ordered Cd<sub>0.875</sub>Hg<sub>0.125</sub>Te (F-43m, cubic), (100)-oriented surface, from the bulk band edges; ML-r2SCAN+rVV10; ionization potential: 5.28 eV
CaGeO3 (I41/a), Y on Ca's site, in the growth that favours it most; ML-r2SCAN with HSE06 band edges (remark: further charges may be stable); formation energy with Fermi level in mid gap: -1.00 eV